Estimates for ideal, clean interfaces

| Compound | Theory | Remark | Result |
|---|---|---|---|
| P63/mmc Ru(0001) on Pm-3m VIr3(111) | surrogate r²SCAN+rVV10 | - | ideal work of separation (W_sep) 6.25 J/m² |
| CuAl(11-2)/HfSiO4(101) interface | surrogate r²SCAN+rVV10 | this method failed a lab check: work of separation | ideal work of separation (W_sep) 1.31 J/m² |
| In(101)/CoSi(111) interface | surrogate r²SCAN+rVV10 | - | ideal work of separation (W_sep) 2.58 J/m² |
| hexagonal La(0001)/Ta5Si3(110) interface | surrogate r²SCAN+rVV10 | - | ideal work of separation (W_sep) 3.09 J/m² |
| Bi(0001)/TiB2(0001) interface | surrogate r²SCAN+rVV10 | - | ideal work of separation (W_sep) 2.2 J/m² |
| Pm-3m TbZn(100) on P4/nmm LaSF(001) | surrogate r²SCAN+rVV10 | this method failed a lab check: work of separation | ideal work of separation (W_sep) 1.74 J/m² |
| Nb(110)/C49-type TiSi2(010) interface | surrogate r²SCAN+rVV10 | this method has passed no lab check, and failed one on pairs that react | separation work 4.03 J/m² |
| R-3m BaTiF6(10-10) on C2/c YNbO4(010) | surrogate r²SCAN+rVV10 | - | ideal work of separation (W_sep) 0.63 J/m² |
| Pnma Rb2ZnCl4(010) on Fm-3m KBr(110) | surrogate r²SCAN+rVV10 | - | ideal work of separation (W_sep) 0.28 J/m² |
| Im-3m V(100) on R-3m CuFeO2(01-12) | surrogate r²SCAN+rVV10 | this method failed a lab check: work of separation | ideal work of separation (W_sep) 3.09 J/m² |
| MgB2(10-11)/BeO(11-20) interface | surrogate r²SCAN+rVV10 | this method failed a lab check: work of separation | ideal work of separation (W_sep) 0.64 J/m² |
| Pm-3m Ti3AlC(100) on R-3m RbDyS2(0001) | surrogate r²SCAN+rVV10 | this method failed a lab check: work of separation | ideal work of separation (W_sep) 0.28 J/m² |
| TiRe(100)/BaNiF6(11-20) interface | surrogate r²SCAN+rVV10 | this method failed a lab check: work of separation | ideal work of separation (W_sep) 5.02 J/m² |
| I4/mmm In(101) on P4/nmm InBi(102) | surrogate r²SCAN+rVV10 | - | ideal work of separation (W_sep) 0.65 J/m² |
| Pm-3m HfRu(110) on C2 Ni5Ge3(100) | surrogate r²SCAN+rVV10 | - | ideal work of separation (W_sep) 4.03 J/m² |
| SrGa4(101)/Sn(101) interface | surrogate r²SCAN+rVV10 | - | ideal work of separation (W_sep) 1.19 J/m² |
| AlB2-type YSi2(10-10)/hexagonal C(0001) interface | surrogate r²SCAN+rVV10 | - | ideal work of separation (W_sep) 0.31 J/m² |
| TiS3(001)/Sr4As2O(101) interface | surrogate r²SCAN+rVV10 | - | ideal work of separation (W_sep) 0.69 J/m² |
| ZrGe2(010)/YAg(100) interface | surrogate r²SCAN+rVV10 | - | ideal work of separation (W_sep) 3.29 J/m² |
| Nd(0001)/Nb3B2(110) interface | surrogate r²SCAN+rVV10 | - | ideal work of separation (W_sep) 3.31 J/m² |
| hexagonal Co(0001)/Co2B(211) interface | surrogate r²SCAN+rVV10 | - | ideal work of separation (W_sep) 4.65 J/m² |
| Ta3S2(010)/AuZn(110) interface | surrogate r²SCAN+rVV10 | - | ideal work of separation (W_sep) 0.75 J/m² |
| TaON(111)/InTaO4(11-1) interface | surrogate r²SCAN+rVV10 | - | ideal work of separation (W_sep) 2.44 J/m² |
| Ta(110) on GeO2(101) (rutile structure) | surrogate r²SCAN+rVV10 | this method failed a lab check: a work of adhesion's change between two substrates | separation work 4.96 J/m² |
| Sb(01-15)/TaSi2(10-11) interface | surrogate r²SCAN+rVV10 | - | ideal work of separation (W_sep) 1.49 J/m² |
| Zr5Si3(0001)/NbAu2(10-10) interface | surrogate r²SCAN+rVV10 | - | ideal work of separation (W_sep) 3.86 J/m² |
| Au(111)/LaInO3(100) interface | surrogate r²SCAN+rVV10 | this method failed a lab check: a work of adhesion's change between two substrates | separation work 0.94 J/m² |
| FeP2(101)/Na2S5(110) interface | surrogate r²SCAN+rVV10 | - | ideal work of separation (W_sep) 0.67 J/m² |
| P-3m1 Sb2Te(0001) on R-3m RbLuSe2(0001) | surrogate r²SCAN+rVV10 | this method failed a lab check: work of separation | ideal work of separation (W_sep) 0.3 J/m² |
| Pbcn Mo2C(101) on R-3m Y2C(0001) | surrogate r²SCAN+rVV10 | - | ideal work of separation (W_sep) 3.2 J/m² |
| NiSi(011)/TiSi(210) interface | surrogate r²SCAN+rVV10 | - | ideal work of separation (W_sep) 2.91 J/m² |
| InTe(111)/CoSi2(111) interface | surrogate r²SCAN+rVV10 | - | ideal work of separation (W_sep) 1.32 J/m² |